Surrogate-model predictions

With ML-DFT (r2SCAN), we obtain for Hf5ThU7Cr2N22 (I-4m2, tetragonal) a ΔE_f of -1.60 eV per atom.